Machine-learning estimates, not calculations

ML-r2SCAN run on GaP (space group F-43m), N_i in charge state 0, zinc-blende finished: activation energy for migration = 1.33 eV
ML-predicted HSE06 run on β-Si3N4, nearest-neighbor pair of substitutional strontium on the silicon sublattice and arsenic at a silicon site (remark: shallow levels aren't counted) finished: transition level below conduction band (-1/-3) = 1.25 eV
ML-estimated HSE06 run on AlAs, +2 state of Ca_int, zinc-blende finished: migration energy = 1.57 eV
ML-predicted r2SCAN run on wurtzite BeO, N interstitial carrying total charge +3 finished: rate-limiting migration barrier = 2.31 eV
ML-HSE06 run on monoclinic HfO2 (space group P21/c), one Cr atom in an interstitial position directly beside a single Li interstitial (remark: shallow levels aren't counted) finished: E(+4/+3) − E_VBM = 1.93 eV
ML-estimated HSE06 run on InGaZnO4 (space group P2/m), nearest-neighbor pair of the In vacancy and a Ta atom occupying a Ga site, an ordered alloy (remark: shallow levels aren't counted) finished: depth of the 0/-1 level below the CBM = 1.94 eV
estimated HSE06 run on zinc-blende ZnS, Sn atom occupying a Zn site beside F replacing a S atom finished: binding energy of the pair in charge state +3 = -0.73 eV
ML-predicted r2SCAN run on ZrO2 (space group P42/nmc), Ca migration by the interstitial mechanism, tetragonal, charge +2 finished: migration enthalpy = 2.16 eV
surrogate HSE06 run on rutile GeO2 (space group P42/mnm), one Be atom in an interstitial position next to one Se atom in place of a host O atom (remark: shallow levels aren't counted) finished: location of ε(+4/+2) above the valence band edge = 0.3 eV
surrogate r2SCAN run on GaAs, -2 state of C on Ga moving with a neighbouring V_Ga, zinc-blende finished: energy barrier for diffusion (excluding formation) = 2.87 eV
surrogate r2SCAN run on MgO (space group Fm-3m), Cl migration by the interstitial mechanism, rock-salt, charge -1 finished: diffusion barrier = 1.63 eV
ML-predicted HSE06 run on diamond, Re_C substitutional defect with a single Ag atom replacing C as its nearest neighbour finished: binding energy (positive if they attract) (between neutral defects) = 7.96 eV
ML-r2SCAN run on rhombohedral YOF, mobile interstitial Sb with charge +5 finished: kinetic barrier to long-range diffusion = 3.03 eV
ML-predicted HSE06 run on h-BN (space group P63/mmc), Cl interstitial next to the Cr interstitial (remark: shallow levels aren't counted) finished: E_C − ε(+1/0) = 2.35 eV
ML-r2SCAN run on orthorhombic YF3, +4 state of diffusing Hf interstitials finished: migration barrier = 2.3 eV
surrogate HSE06 run on alpha-Al2O3 (space group R-3c), nearest-neighbour pair of one Si atom in place of a host Al atom and a single As atom replacing Al (remark: shallow levels aren't counted) finished: ε(-1/-3) measured down from the conduction band edge = 1 eV
estimated HSE06 run on 4H-SiC, complex of Pt replacing a Si atom and Si replacing a C atom finished: binding energy for all-neutral constituents = 1.33 eV
ML-predicted HSE06 run on cubic CdTe, In_Cd-Ti_Cd complex (remark: shallow levels aren't counted) finished: transition level for +2/+1 relative to the VBM = 0.55 eV
estimated HSE06 run on wurtzite GaN (space group P63mc), interstitial Fe next to interstitial Ga finished: binding energy (positive if they attract) (Fermi level at mid-gap) = -0.35 eV
ML-estimated HSE06 run on Y3Al5O12, +3 state of La interstitial, garnet finished: kinetic barrier to long-range diffusion = 1.55 eV
ML-estimated HSE06 run on orthorhombic Si2N2O, W atom occupying a Si site paired with a vacancy on the O site finished: binding energy of the +2 complex = 1.49 eV
surrogate HSE06 run on silicon, Pd on Si's site next to interstitial Co finished: energy lowering upon pairing, Pd_Si(-1) + Co_i(+1) → Pd_Si–Co_i(0) = 0.97 eV
surrogate HSE06 run on 2H-MoS2 (space group P63/mmc), substitutional Hf on the Mo site in the first coordination shell of the Be_Mo substitutional defect (remark: shallow levels aren't counted) finished: -1/-2 thermodynamic level (from VBM) = 0.7 eV
ML-predicted r2SCAN run on TaC, S_Ta bound to a nearest-neighbour Ta vacancy, rock-salt finished: migration barrier = 4.75 eV
estimated HSE06 run on WSe2 (space group P63/mmc), Ga(i) [+3], bulk 2H finished: long-range migration barrier = 1.15 eV
surrogate HSE06 run on rutile SnO2 (space group P42/mnm), 1NN complex of the O vacancy with Ti on the Sn sublattice finished: energy lowering upon pairing, Ti_Sn(0) + v_O(+1) → Ti_Sn–v_O(+1) = 0.26 eV
ML-r2SCAN run on GaSb, -1 state of Br(i), zinc-blende finished: migration enthalpy = 0.98 eV
surrogate HSE06 run on ceria (CeO2), F_i interstitial beside interstitial Cl (remark: shallow levels aren't counted) finished: +1/0 level, VBM-referenced = 1.01 eV
ML-predicted r2SCAN run on ZnSe (space group F-43m), migration of interstitial chromium, zinc-blende, charge +1 finished: migration barrier = 0.55 eV
surrogate HSE06 run on bixbyite Y2O3, Mo_Y-Cl_i complex finished: pair binding energy at total charge +2 = 0.78 eV
ML-predicted HSE06 run on tetragonal SrTiO3, iron replacing a titanium atom next to nitrogen replacing an oxygen atom (remark: shallow levels aren't counted) finished: thermodynamic +4/+3 level above the valence band = 1.05 eV
ML-predicted HSE06 run on Hf0.5Zr0.5O2 in hafnia's polar orthorhombic form, with Hf and Zr in alternate (001) planes, La substituting for Zr paired with a K atom at an interstitial site finished: binding energy (Fermi level at the conduction band's bottom) = 0.27 eV